At the ML-r2SCAN+rVV10 level, tetragonal LaOBr(001)/tetragonal CuGaS$_{2}$(110) (remark: this method failed a lab check) shows a W$_{sep}$ of 0.20 J m-2.
At the ML-r2SCAN+rVV10 level, cubic La(111)/half-Heusler ZrCoBi(110) (remark: this method failed a lab check) shows a W$_{sep}$ of 2.34 J m-2.
According to ML-r2SCAN+rVV10, Pm-3m FeNi3(110) on C2/c CaGa4O7(100) (remark: this method failed a lab check) has a W$_{sep}$ of 2.41 J m-2.
At the ML-r2SCAN+rVV10 level, TaN(10$\bar{1}$0) [P$\bar{6}$2m]/rhombohedral NdAlO$_{3}$(01$\bar{1}$2), coincidence cell 3 (remark: this method failed a lab check) shows a W$_{sep}$ of 2.93 J m-2.
According to ML-r2SCAN+rVV10, Pmn21 Cu2MgSiSe4(110) on F-43m ZnS(110) (remark: this method failed a lab check) has a W$_{sep}$ of 0.42 J m-2.
According to ML-r2SCAN+rVV10, orthorhombic Sr$_{2}$In$_{2}$O$_{5}$(100)/tetragonal BaCu$_{2}$O$_{2}$(001) (remark: this method failed a lab check) has a W$_{sep}$ of 1.93 J m-2.
At the ML-r2SCAN+rVV10 level, cubic SiGe(110)/C-type Lu$_{2}$O$_{3}$(110) (remark: this method failed a lab check) shows a W$_{sep}$ of 1.63 J m-2.
According to ML-r2SCAN+rVV10, P3121 Te(10-10) on I4/mcm Mo5Si3(110) (remark: this method failed a lab check) has a W$_{sep}$ of 2.41 J m-2.